Output of a DFT surrogate

ML-HSE06 hybrid DFT gives In$_4$MnON$_4$ in Cmc2$_1$ an estimated bandgap energy of 0.61 eV.
ML-HSE06 hybrid DFT gives Ce$_2$K$_2$S$_5$ in Cmc2$_1$ an estimated bandgap energy of 1.82 eV.
ML-HSE06 hybrid DFT gives PdFe$_2$F$_6$ in P$\bar{3}$1m an estimated bandgap energy of 2.01 eV.
ML-DD-RSH-CAM with spin-orbit coupling predicts that Mg$_{32}$Bi$_{15}$SbO$_{72}$ in P3 has an estimated bandgap energy of 4.22 eV.
ML-HSE06 hybrid DFT predicts that Zn$_2$MgTe$_2$S in Imm2 has an estimated bandgap energy of 2.60 eV.
ML-GW (G₀W₀@r2SCAN) predicts that YSbSe$_3$ in R3m has an estimated bandgap energy of 1.42 eV.
ML-HSE06 hybrid DFT predicts that LiAl(SeO$_4$)$_2$ in C2/m has an estimated bandgap energy of 5.26 eV.
ML-HSE06 hybrid DFT gives C$_{32}$H$_{36}$Al$_2$Cl$_2$CrN$_2$Te$_2$ in P$\bar{1}$ an estimated bandgap energy of 2.82 eV.